Surrogate-model predictions

Task: estimate the estimated r²SCAN+rVV10 result for Pm-3n Mo3Si(110) on Fm-3m NaCl(110) (remark: this method failed a lab check: work of separation).
Answer: work of separation per unit area 1 J m⁻²

Task: estimate the estimated r²SCAN+rVV10 result for MgV2O6(001) deposited on BaH2(011).
Answer: work of separation per unit area 1 J m⁻²

Task: estimate the estimated r²SCAN+rVV10 result for LaMg(111) deposited on Ba2ZnAs2(010) (remark: this method failed a lab check: work of separation).
Answer: work of separation per unit area 1 J m⁻²

Task: estimate the estimated r²SCAN+rVV10 result for TiB(101) deposited on Nd(0001).
Answer: work of separation per unit area 2.9 J m⁻²

Task: estimate the estimated r²SCAN+rVV10 result for α-W(110) deposited on BaSe(100) (remark: this method failed a lab check: work of separation).
Answer: work of separation per unit area 1.1 J m⁻²

Task: estimate the estimated r²SCAN+rVV10 result for P63/mmc Cr2AlC(0001) on Pm-3m ZrRh3(100).
Answer: work of separation per unit area 5.6 J m⁻²

Task: estimate the estimated r²SCAN+rVV10 result for P42/mnm IrO2(101) on P-3m1 Mg3Sb2(10-11) (remark: this method failed a lab check: work of separation).
Answer: work of separation per unit area 2.4 J m⁻²

Task: estimate the estimated r²SCAN+rVV10 result for RbF(100) deposited on AgCl(100).
Answer: work of separation per unit area 0.4 J m⁻²

Q: What does estimated r²SCAN+rVV10 give for PdGa(111) deposited on YB4(100)?
A: The work of separation per unit area is 2.9 J m⁻².

Task: estimate the estimated r²SCAN+rVV10 result for Bi2O2Te(101) deposited on ZrSiO4(100).
Answer: work of separation per unit area 0.5 J m⁻²

Task: estimate the estimated r²SCAN+rVV10 result for NdHg(110) deposited on Ti2AlN(0001).
Answer: work of separation per unit area 2.9 J m⁻²

Task: estimate the estimated r²SCAN+rVV10 result for PdTe2(0001) deposited on Bi2Ir2O7(111).
Answer: work of separation per unit area 1.2 J m⁻²